Estimates for ideal, clean interfaces

With ML-estimated r2SCAN+rVV10, we obtain for cubic PrB$_6$(111) on rhombohedral Al$_6$Ge$_5$(10-11) (remark: this method failed a lab check: work of separation) a work of separation (WoS) of 1.3 J m⁻². Calculations on cubic YZn(110) on monoclinic Ni$_3$Sn$_4$(001) with ML-estimated r2SCAN+rVV10 yield a work of separation (WoS) of 2.4 J m⁻². Calculations on Pnma CaZrO3(100) on P31c Si3N4(10-10) with ML-estimated r2SCAN+rVV10 yield a work of separation (WoS) of 3.7 J m⁻². Calculations on Au(001) on KCl(001) with ML-estimated r2SCAN+rVV10 (remark: this method failed a lab check: a work of adhesion's change between two substrates) yield an interfacial cleavage energy of 0.4 J m⁻². Calculations on hexagonal BaAgP(10-10) on cubic NaF(100) with ML-estimated r2SCAN+rVV10 yield a work of separation (WoS) of 0.3 J m⁻². Calculations on cubic HfC(100) on cubic LiZn(100) with ML-estimated r2SCAN+rVV10 yield a work of separation (WoS) of 1.7 J m⁻². With ML-estimated r2SCAN+rVV10, we obtain for face-centered cubic Pb(111) on orthorhombic KAuO$_2$(001) (remark: this method failed a lab check: work of separation) a work of separation (WoS) of 0.3 J m⁻². Calculations on R-3m As(0001) on F-43m GaP(111)B with ML-estimated r2SCAN+rVV10 (remark: this method failed a lab check: work of separation) yield a work of separation (WoS) of 0.6 J m⁻².